Values estimated by a neural network (not calculations)

| compound | functional | remark | result |
|---|---|---|---|
| amorphous As26Ge22S52 | ML-r2SCAN+D3 | a learned potential made the glass | estimated band gap Eg excluding band-tail states 1.9 eV |
| strontium stannate/calcium stannate heterojunction on a (001) SrTiO3 substrate | an ML model of a dielectric-dependent hybrid + spin-orbit coupling | this method failed a lab check | VBO (SrSnO3 − CaSnO3) 0.1 eV |